Estimates for ideal, clean interfaces

Compound  Method  Remark  Result
Pnma ZrPtGe(001) on P4/mmm MnGa(001)  ML-estimated r2SCAN+rVV10  -  ideal work of separation (W_sep) 3.73 J/m²
I4/mcm Mo₅Si₃(100) deposited on Cmc2₁ WP₂(010)  ML-estimated r2SCAN+rVV10  -  ideal work of separation (W_sep) 3.55 J/m²
Pm3̄m AuZn(111) deposited on P6₃mc GaN(112̄0)  ML-estimated r2SCAN+rVV10  this method failed a lab check: work of separation  ideal work of separation (W_sep) 1.96 J/m²
P63/mmc V2GaC(0001) on Pbcn FeAl3Si2(001)  ML-estimated r2SCAN+rVV10  -  ideal work of separation (W_sep) 4.16 J/m²
P4̄2₁c Pd₄Se(100) deposited on P4/mbm Nb₃Si₂(100)  ML-estimated r2SCAN+rVV10  -  ideal work of separation (W_sep) 4.65 J/m²
Fm-3m NbC(100) on Pnma Co2Si(001)  ML-estimated r2SCAN+rVV10  -  ideal work of separation (W_sep) 2.88 J/m²
CuPd(110) on CoSi2(110) (fluorite structure)  ML-estimated r2SCAN+rVV10  this method has passed no lab check, and failed one on pairs that react  separation work 3.72 J/m²
P6/mmm NbAu₂(112̄0) deposited on Fm3̄m Pt(111)  ML-estimated r2SCAN+rVV10  -  ideal work of separation (W_sep) 4.21 J/m²
Sc(0001) on Ti-ended Ti3SiC2(0001) (312 MAX structure)  ML-estimated r2SCAN+rVV10  this method has passed no lab check, and failed one on pairs that react  separation work 3.12 J/m²
Pm3̄m TaIr₃(110) deposited on F4̄3m CdTe(110)  ML-estimated r2SCAN+rVV10  this method failed a lab check: work of separation  ideal work of separation (W_sep) 2.18 J/m²
P63/mcm Zr5Si3(0001) on P63/mmc Ti2GaN(0001)  ML-estimated r2SCAN+rVV10  -  ideal work of separation (W_sep) 4.25 J/m²
P6/mmm LaGa₂(101̄1) deposited on Pm3̄m CsCl(110)  ML-estimated r2SCAN+rVV10  this method failed a lab check: work of separation  ideal work of separation (W_sep) 0.61 J/m²
P6/mmm AlB₂(101̄1) deposited on Pa3̄ PdAs₂(111)  ML-estimated r2SCAN+rVV10  -  ideal work of separation (W_sep) 2.1 J/m²
P4̄m2 InGaSb₂(100) [zincblende (110)] deposited on R3̄m SrCN₂(011̄2)  ML-estimated r2SCAN+rVV10  -  ideal work of separation (W_sep) 0.38 J/m²
P4/mmm BaNb₄O₆(100) deposited on Fm3̄m LaSe(100)  ML-estimated r2SCAN+rVV10  -  ideal work of separation (W_sep) 2.14 J/m²
Fm3̄m Ar(100) deposited on Fm3̄m RbCl(100)  ML-estimated r2SCAN+rVV10  -  ideal work of separation (W_sep) 0.05 J/m²
Pmn2₁ Ag₃PS₄(010) deposited on P4₂/mnm MgH₂(110)  ML-estimated r2SCAN+rVV10  -  ideal work of separation (W_sep) 0.75 J/m²
Fm-3m BaS(100) on R-3m Ba2PCl(10-14)  ML-estimated r2SCAN+rVV10  -  ideal work of separation (W_sep) 0.91 J/m²
ZrN(110) with an Ir(111) overlayer  ML-estimated r2SCAN+rVV10  this method has passed no lab check, and failed one on pairs that react  separation work 3.93 J/m²
P6₃/mmc NiSb(101̄0) deposited on Pnma PdSi(011)  ML-estimated r2SCAN+rVV10  -  ideal work of separation (W_sep) 1.54 J/m²
Pm3̄n Mo₃Ga(111) deposited on P6₃mc PbI₂(0001)  ML-estimated r2SCAN+rVV10  this method failed a lab check: work of separation  ideal work of separation (W_sep) 1.03 J/m²
Pm3̄m CoAl(110) deposited on P4/mmm CuAu(101)  ML-estimated r2SCAN+rVV10  -  ideal work of separation (W_sep) 3.07 J/m²
Pnma BaCu₂S₂(100) deposited on Pm3̄m BaSnO₃(100)  ML-estimated r2SCAN+rVV10  -  ideal work of separation (W_sep) 1.49 J/m²
P31c Si3N4(10-10) on P63/mmc LiO(11-20)  ML-estimated r2SCAN+rVV10  -  ideal work of separation (W_sep) 3.28 J/m²